Estimates, from a fitted model

# ML-estimated point of fusion [K]; ML-estimated bulk modulus [GPa]; ML-estimated polycrystalline Young's modulus [gigapascals]; ML-estimated formation enthalpy [eV/atom]
HfBr4: 685 11.7 17 -1.58
Fe0.94Cr1.06S3: 1419 68 100 -0.70
HfH4: 1181 102 140 -0.32
Cs3GdCl6: 1044 16.3 20 -2.45
ReO4: 423 15.8 26 -1.37
EuCd: 1076 31.3 47 -0.40
DyPtAs: 1913 122 130 -1.26
Bi12Te7Rh9S6: 1153 83 100 -0.39
Ce0.94Nd0.06O1.85: 2745 194 210 -3.81
SrY2Se4: 1776 57 70 -2.22
LiO8: 356 15.3 31 -0.25
Pb3Al2: 564 47.1 45 0.03
CrAu2S7: 930 30.0 45 -0.25
V3In: 1584 136 140 -0.06
Cu2Ni: 1289 155 160 -0.01
AgRhSe2: 1189 79 60 -0.35
K3PrF6: 1280 34.4 41 -3.53
CdSiAg2S4: 1206 61 48 -0.57
Ba2LaInS5: 1575 48.5 64 -2.00
Nb2Si2S9 (space group C2221): 1206 23.7 47 -0.92
Na8TiO6 (space group R-3): 1257 61 90 -2.00
NaCe12CS10N7: 1953 78 100 -2.10
HfSb3: 1441 80 110 -0.44
VZn: 1527 127 170 -0.06
TaTe: 1895 53 73 -0.32
Na2SiTe3: 826 19.6 21 -0.67
Zr2Mn: 1458 100 76 -0.13
LiErSe2: 1722 45.1 69 -1.91
Co3B5 (space group Cmmm): 1716 261 360 -0.24
Dy0.96Cs0.7Li0.3: 805 10.5 14 0.06
LaCd3: 1132 53 61 -0.34
SrZnSnS4: 1304 37.6 51 -1.21